Estimates for ideal, clean interfaces

compound	method	remark	work of separation [J/m²]
Pnma TiSi(001) on Fd-3m HfW2(100)	ML-r²SCAN+rVV10	-	3.87
Ir₄Si₅(001) on PtIn₂(111)	ML-r²SCAN+rVV10	-	2.01
R-3m MoB2(10-11) on Im-3m Cr(110)	ML-r²SCAN+rVV10	-	4.91
PdTe₂(0001) on PtAl(100)	ML-r²SCAN+rVV10	-	1.37
Nb₃S₄(112̄0) on InSe(0001) (P6̄m2)	ML-r²SCAN+rVV10	this method failed a lab check: work of separation	0.23
Nb₄AlC₃(0001) on CoSi₂(110)	ML-r²SCAN+rVV10	-	4.52
Sb(0001) on Li₂O(111)	ML-r²SCAN+rVV10	this method failed a lab check: work of separation	0.29
ZrSi₂(010) on Al(110)	ML-r²SCAN+rVV10	-	2.31
P63/mmc Ti3Al(10-10) on Pnnm CaCl2(100)	ML-r²SCAN+rVV10	this method failed a lab check: work of separation	0.86
B-terminated ZrB₂(0001)/Pb(001) interface	ML-r²SCAN+rVV10	this method has passed no lab check, and failed one on pairs that react	2.14
Nb₂O₅(110)/Na(110) interface	ML-r²SCAN+rVV10	this method failed a lab check: a work of adhesion's change between two substrates	1.41
YSi(010)/CoAl(110) interface	ML-r²SCAN+rVV10	this method has passed no lab check, and failed one on pairs that react	2.46
trigonal Pr₂O₃(0001) on cubic C(111)	ML-r²SCAN+rVV10	-	2.23
Pm-3m NbIr3(110) on I4/mcm W5Si3(110)	ML-r²SCAN+rVV10	-	5.34
CuSe₂(101) on HoS(100)	ML-r²SCAN+rVV10	-	1.51
I4/mcm Ta2Si(211) on Fm-3m CaF2(111)	ML-r²SCAN+rVV10	this method failed a lab check: work of separation	0.71
WP₂(021) on Zr(0001)	ML-r²SCAN+rVV10	-	4.43
FeAs₂(101) on BaSnO₃(100)	ML-r²SCAN+rVV10	-	1.83
MnIr(112) on VB₂(101̄1)	ML-r²SCAN+rVV10	-	3.81
I41/a CaZnF4(001) on I-42d CaGeN2(110)	ML-r²SCAN+rVV10	-	2.06
CrO₂(110) on V₃Sn(110)	ML-r²SCAN+rVV10	-	4.9
Ca(100) on MgAg(111)	ML-r²SCAN+rVV10	-	1.78
Cmcm InI(001) on F-43m AlAs(110)	ML-r²SCAN+rVV10	-	0.52
TiAlN₂(110) [rock salt (100)] on BaMg₂P₂(101̄1)	ML-r²SCAN+rVV10	this method failed a lab check: work of separation	0.72